Estimates, from a fitted model

The room-temperature ML-estimated band gap of Hg3As0.06P1.94 comes to 0.73 electron volts.
The room-temperature ML-estimated band gap of NaZnHoO3 comes to 4.17 electron volts.
The room-temperature ML-estimated band gap of Cs5NaNi3BiBr15 comes to 1.61 electron volts.
The room-temperature ML-estimated band gap of Gd4S3O4 comes to 3.01 electron volts.
The room-temperature ML-estimated band gap of Eu2FSbS5 (P21) comes to 1.02 electron volts.
The room-temperature ML-estimated band gap of K3ScSi2Te7 comes to 1.26 electron volts.
The room-temperature ML-estimated band gap of Li0.98Cs0.02InF4 comes to 7.89 electron volts.